Surrogate-model predictions

N-terminated Ta2N(−12−11)/Sn(100) interface by surrogate r2SCAN+rVV10 (remark: this method has passed no lab check, and failed one on pairs that react) → work of separation 1.84 J m-2